| formula | space group | method | density of states at the Fermi level [per eV per atom] |
|---|---|---|---|
| Ni2TiTbH6 | #38 | ML-r2SCAN | 0.263 |